PtAu<sub>2</sub>Al<sub>6</sub> (I4/mmm, tetragonal) was studied in ML-DFT (r2SCAN), where its estimated band gap equals 0.00 eV.
Within ML-DFT (r2SCAN), Y<sub>6</sub>HfSi<sub>2</sub>Rh<sub>4</sub> (P3m1, trigonal) is found to have an estimated band gap of 0.00 eV.
Within ML-r2SCAN+rVV10, BaSiN<sub>2</sub> (P3m1, trigonal) is found to have an estimated band gap of 1.53 eV.
Within ML-DFT (r2SCAN), ThV<sub>2</sub>O<sub>6</sub>(SeO<sub>3</sub>) (Pbcm, orthorhombic) is found to have an estimated band gap of 2.75 eV.
Within ML-DFT (r2SCAN), Mg<sub>2</sub>Rh<sub>3</sub>P (R-3m, rhombohedral) is found to have an estimated band gap of 0.00 eV.
Cs<sub>3</sub>NaW<sub>2</sub>S<sub>8</sub> (P-3m1, trigonal) was studied in ML-r2SCAN+rVV10, where its estimated band gap equals 2.37 eV.
Within ML-r2SCAN+rVV10, CsCaPO<sub>4</sub>·6H<sub>2</sub>O (Pmn2<sub>1</sub>, orthorhombic) is found to have an estimated band gap of 5.47 eV.
NaAc<sub>3</sub>Se<sub>4</sub> (Pm-3m, cubic) was studied in ML-r2SCAN+rVV10, where its estimated band gap equals 0.00 eV.
Within ML-DFT (r2SCAN), Hf<sub>6</sub>NiSi<sub>2</sub> (P-62m, hexagonal) is found to have an estimated band gap of 0.00 eV.
Within ML-DFT (r2SCAN), Al<sub>4</sub>SiNi<sub>4</sub>Ge<sub>6</sub>O<sub>18</sub> (P-1, triclinic) is found to have an estimated band gap of 1.78 eV.
Within ML-DFT (r2SCAN), Nb<sub>6</sub>Ga<sub>3</sub>Pd<sub>7</sub>Pt<sub>14</sub> (Immm, orthorhombic) is found to have an estimated band gap of 0.00 eV.
Within ML-DFT (r2SCAN), Li<sub>3</sub>CoH<sub>6</sub> (Pnma, orthorhombic) is found to have an estimated band gap of 2.59 eV.